Estimated by a model fitted to DFT

compound & theory & remark & result \\
\hline
orthorhombic nickel germanide (101) on a cubic TiRu (100) substrate & ML-predicted r2SCAN+rVV10 & - & work of separation per unit area 4.3 J/m2 \\
niobium (110)/rock salt-structured vanadium nitride (110) interface & ML-predicted r2SCAN+rVV10 & this method has passed no lab check, and failed one on pairs that react & interface separation energy 4.3 J/m2 \\
β′-NbRu (101) on an orthorhombic SrSn (010) substrate & ML-predicted r2SCAN+rVV10 & - & work of separation per unit area 2 J/m2 \\
tetragonal NbPd₃ (112) on a tetragonal PdHg (110) substrate & ML-predicted r2SCAN+rVV10 & - & work of separation per unit area 2.9 J/m2 \\